Machine-learning estimates, not calculations

formula; space group; case; functional; remark; result
zinc blende gallium(III) antimonide; F-43m, #216; Sb on the Ga site neighboring a substitutional Ta impurity at the Ga site (Sb_Ga–Ta_Ga); ML-estimated HSE06; -; complex binding energy (positive = bound) for Sb_Ga[2+] + Ta_Ga[0] ⇌ (Sb_Ga-Ta_Ga)[2+] 0.09 eV
low quartz (silicon(IV) oxide); -; Cr at an interstitial site neighboring Li at an interstitial site (Cr_i–Li_i); ML-estimated HSE06; shallow levels aren't counted; triple donor level (3+/2+) above Ev 1.68 eV
diamond cubic elemental silicon; -; As at a substitutional site neighboring Nb at a substitutional site (As_Si–Nb_Si); ML-estimated HSE06; -; complex binding energy (positive = bound) for n-type limit, EF = Ec 0.61 eV
zinc blende indium monophosphide; -; substitutional S impurity at the P site neighboring interstitial In (S_P–In_i); ML-estimated HSE06; shallow levels aren't counted; double donor level (2+/1+) above Ev 1.22 eV